Estimated by a model fitted to DFT

Formula; Theory; Remark; Work of separation [J/m²]
orthorhombic NaMgF3 (010)/rhombohedral BaSnF6 (10-10) stack; ML-r²SCAN+rVV10; -; 0.6
tetragonal ZrS (001)/monoclinic NdB3O6 (10-1) stack; ML-r²SCAN+rVV10; this method failed a lab check: work of separation; 0.54
cubic AgI (111)B/orthorhombic ThSe2 (001) stack; ML-r²SCAN+rVV10; -; 0.61
cubic YPt2 (100)/tetragonal Zr3Ge (100) stack; ML-r²SCAN+rVV10; -; 3.71